ML-r²SCAN gives Sc3ZrN3 (scandium zirconium nitride) (I-43m) an E_f of -1.81 eV per atom.

ML-HSE06 with spin–orbit coupling gives In0.25Al0.125Ga0.625As/AlP0.6875Sb0.3125 on In0.5625Ga0.4375As(110) (remark: this method failed a lab check) a conduction band discontinuity ΔE_c (positive if higher in AlP0.6875Sb0.3125) of 0.47 eV.

an ML model of a dielectric-dependent hybrid with spin–orbit coupling gives the β-Al0.75In0.5Ga0.75O3–β-AlIn0.5Ga0.5O3 heterointerface, (001) orientation, at the in-plane lattice constant of β-Al0.5Ga1.5O3 (remark: this method failed a lab check) a valence band discontinuity ΔE_v (positive if higher in β-Al0.75In0.5Ga0.75O3) of 0.07 eV.

ML-r2SCAN+rVV10 predicts that monolayer Bi2Te3 on Pt(111) has an unrelaxed W_sep of 1.65 J/m^2.

ML-r²SCAN predicts that the (100) CaGeLi2Te4 surface (I-42m) has a VBM depth below vacuum of 5.80 eV.

ML-r²SCAN predicts that a Cu3Au gate electrode on amorphous HfO2, interfacial oxygen 4.5 nm⁻² (remark: a learned potential made the glass; this method failed a lab check) has an effective work function of 5.53 eV.

ML-r²SCAN gives intermetallic Sr2RhMg2 (I4/mmm) an ω_p of 3.93 eV.

ML-r2SCAN+rVV10 predicts that CuRuS3 (copper ruthenium sulfide) (P3m1) has an estimated VBM–CBM gap of 0.00 eV.

ML-r2SCAN and r2SCAN+rVV10 gives Se2Sr3Te (P-3m1) a total (electronic + ionic) dielectric constant of 10.1.

ML-r²SCAN predicts that the neutral Va_Bi defect in Bi2S3 (bismuth sulfide) (R-3m) (in the bismuth-rich limit) has an E_f of 3.06 eV.

ML-r²SCAN predicts that CCr2N (P-6m2) has an intrinsic resistivity at 300 K of 10.0 micro-ohm cm.

ML-HSE06 gives the Cu_S defect in Ag3CuLa12S5Se15 (Cm) (remark: further charges may be stable) a (+1/0) CTL above the VBM of 1.49 eV.

ML-r2SCAN+rVV10 predicts that ZnSnAs2(101) on an Ar(100) substrate (remark: this method failed a lab check) has an ideal work of separation (W_sep) of 0.12 J/m^2.

ML-r2SCAN+rVV10 gives CuPd(110) on top of B-ended Mo2B(001) (remark: this method failed a lab check) a separation work of 3.86 J/m^2.

ML-PBEsol predicts that the (010) CaGaLiSe4Zn surface (Pc) has a VBM depth below vacuum of 5.77 eV.

ML-HSE06 gives the N_O defect in Na4PbO4 (sodium lead oxide) (P-1) (remark: further charges may be stable) a (+1/0) CTL above the VBM of 1.57 eV.

an ML model of the study of adsorption in HSE06 (starting from r2SCAN+rVV10's structures) gives the (100) facet of Hg2Al2Te5 (mercury aluminum telluride) (C2) a hybrid-DFT (HSE06) adsorption energy for *S of 0.44 eV.

ML-r²SCAN gives Ca7Zn21Sn8Pd16Pt4Rh16 (I-4m2) an incompressibility of 136 GPa.

ML-HSE06 gives CuMnSe3TeZn (C2/m) an estimated VBM–CBM gap of 0.00 eV.

ML-r²SCAN gives Ba4CrGaRuZn (I-4m2) an ω_p of 2.00 eV.

ML-r²SCAN gives intermetallic VZnRhSn (F-43m) an estimated VBM–CBM gap of 0.00 eV.

ML-r²SCAN gives Ba2N3P (Cmce) an effective mass of electrons of 0.75 m_e.

ML-r²SCAN predicts that BaCr2O7 (barium chromium oxide) (P42/nmc) has an effective mass of holes of 11.2 m_e.

ML-RPBE gives the (010) facet of Y8NbB7 (yttrium niobium boride) (P2/c) a N adsorption energy (RPBE) of -2.29 eV.

ML-r²SCAN gives the (20-21) surface of MgGa3 (P63/mmc) a work function φ of 4.01 eV.

ML-r2SCAN+rVV10 predicts that Cu(001) on top of TiO2-ended BaTiO3(001) (remark: this method failed a lab check) has a separation work of 1.39 J/m^2.

ML-r²SCAN predicts that the neutral Va_Mn defect in SrMn2Si2 (strontium manganese silicide) (I4/mmm) (in the manganese-rich limit) has an E_f of 1.94 eV.

ML-HSE06 predicts that Sr7Cu3Mo5O25 (strontium copper molybdenum oxide) (P21/c) has an estimated VBM–CBM gap of 3.33 eV.

an ML model of a dielectric-dependent hybrid with spin–orbit coupling gives the SrGeO3–LaSc0.5Lu0.5O3 heterointerface, (001) orientation, at the in-plane lattice constant of PbZr0.5Hf0.5O3 (remark: this method failed a lab check) a valence band discontinuity ΔE_v (positive if higher in SrGeO3) of 0.00 eV.

ML-r2SCAN+rVV10 predicts that Al3Sc(111) on NbB(010) (CrB structure) (remark: this method failed a lab check) has a separation work of 3.68 J/m^2.

ML-r2SCAN+rVV10 with HSE06 band edges gives I4mm BaSrTi2O6(100) [perovskite (110)] on I4/mmm Ba2ZnN2(001) a valence band discontinuity ΔE_v (positive if higher in BaSrTi2O6) of -2.88 eV.

ML-HSE06 with spin–orbit coupling predicts that the In0.75Ga0.25As–In0.75Ga0.25As0.875Sb0.125 heterointerface, (001) orientation, at the in-plane lattice constant of InP (remark: this method failed a lab check) has a valence band discontinuity ΔE_v (positive if higher in In0.75Ga0.25As) of -0.18 eV.